Machine-learning estimates, not calculations

Compound; Symmetry; System; Theory; Remark; Result
4H-silicon carbide; -; F-O pair (F_C–O_C); ML-predicted HSE06; -; binding energy E_b (energy cost of separating the pair) for E_F at the CBM 1.72 eV
diamond cubic Si; Fd-3m; Ru on Si's site next to Se on Si's site; estimated HSE06; -; binding energy E_b (energy cost of separating the pair) for neutral defects 1.42 eV
cubic diamond (carbon); -; As-O pair (As_C–Oᵢ); estimated HSE06; shallow levels aren't counted; (+/−) CTL below the CBM 2.61 eV
rock-salt magnesium oxide; -; B-Mg pair (B_Mg–Mgᵢ); ML-HSE06; -; binding energy E_b (energy cost of separating the pair) for B_Mg′ + Mgᵢ× -> (B_Mg–Mgᵢ)′ 4.12 eV
2H-molybdenum disulfide; #194; Sn-O pair (Sn_Mo–Oᵢ); surrogate HSE06; -; binding energy E_b (energy cost of separating the pair) for E_F at midgap -0.04 eV
cubic yttrium oxide; -; Ga-vacancy pair (Ga_Y–V_O); ML-estimated HSE06; -; binding energy E_b (energy cost of separating the pair) for Ga_Y× + V_O•• -> (Ga_Y–V_O)•• 1.07 eV
alpha-quartz silica; #154; As-Hf pair (As_Si–Hf_Si); ML-predicted HSE06; shallow levels aren't counted; (+/−) CTL below the CBM 3.66 eV
alpha-alumina; #167; Be-C pair (Be_Al–C_Al); estimated HSE06; -; binding energy E_b (energy cost of separating the pair) for Be_Al• + C_Al•• -> (Be_Al–C_Al)••• 0.58 eV
baddeleyite-type hafnium oxide; -; C-Ca pair (C_Hf–Ca_Hf); ML-HSE06; shallow levels aren't counted; (4−/6−) CTL below the CBM 0.19 eV
monoclinic ZrO2; P21/c; Lu on Zr's site next to interstitial N; estimated HSE06; shallow levels aren't counted; (+/0) CTL above the VBM 2.19 eV
zircon-type hafnium silicate; -; Sr-Si pair (Sr_Si–Siᵢ); ML-estimated HSE06; shallow levels aren't counted; (2+/0) CTL above the VBM 4.36 eV
h-boron nitride; -; Ca-Re pair (Ca_B–Re_B); surrogate HSE06; -; binding energy E_b (energy cost of separating the pair) for Ca_B′ + Re_B•• -> (Ca_B–Re_B)• 2.52 eV
zinc-blende GaAs; F-43m; Ag on Ga's site next to Y on Ga's site; ML-estimated HSE06; -; binding energy E_b (energy cost of separating the pair) for E_F at midgap 0.02 eV
beta-silicon nitride; -; Ca substituting for Si adjacent to the vanadium interstitial; ML-estimated HSE06; -; binding energy E_b (energy cost of separating the pair) for neutral defects 6.2 eV
HfZrO4; Pc; Ca on Hf's site next to Mg on Hf's site, an ordered alloy; ML-predicted HSE06; -; binding energy E_b (energy cost of separating the pair) for E_F at the CBM -0.54 eV
anatase TiO2; I41/amd; As on Ti's site next to a vacancy of Ti; ML-predicted HSE06; -; binding energy E_b (energy cost of separating the pair) for E_F at midgap 0.64 eV
diamond-cubic germanium; -; Te-Te pair (Te_Ge–Te_Ge); ML-estimated HSE06; -; binding energy E_b (energy cost of separating the pair) for neutral defects -0.13 eV
rutile tin dioxide; -; Sb substituting for Sn adjacent to the vanadium interstitial; ML-estimated HSE06; shallow levels aren't counted; (4+/3+) CTL above the VBM 1.7 eV
2H-tungsten disulfide; #194; Ca-Ti pair (Ca_W–Ti_W); ML-estimated HSE06; -; binding energy E_b (energy cost of separating the pair) for neutral defects 0.86 eV
wurtzite gallium nitride; #186; Si-Y pair (Si_Ga–Y_Ga); surrogate HSE06; -; binding energy E_b (energy cost of separating the pair) for Si_Ga• + Y_Ga× -> (Si_Ga–Y_Ga)• 0.14 eV
2H-tungsten diselenide; -; vacancy-Mn pair (V_Se–Mnᵢ); estimated HSE06; -; binding energy E_b (energy cost of separating the pair) for V_Se× + Mnᵢ• -> (V_Se–Mnᵢ)• 1.93 eV
bixbyite In2O3; Ia-3; F on O's site next to S on O's site; ML-HSE06; shallow levels aren't counted; (3+/+) CTL above the VBM 1.23 eV
zinc-blende ZnSe; #216; migration of the Be interstitial, 2+ charge state; surrogate HSE06; -; migration barrier 0.74 eV
La2O3; P-3m1; Ba migration by the vacancy mechanism, hexagonal, on La's site, paired with a vacancy of La, charge -4; ML-estimated r²SCAN; -; migration barrier 2 eV